Calculated results with some random noise added

At the approximate HSE level, a substitutional B dopant paired with a substitutional Mg dopant in C in No. 227 shows a complex binding energy for (B_{C}-Mg_{C})′′ formed from B_{C}′ + Mg_{C}′ (positive = bound) of -0.63 eV.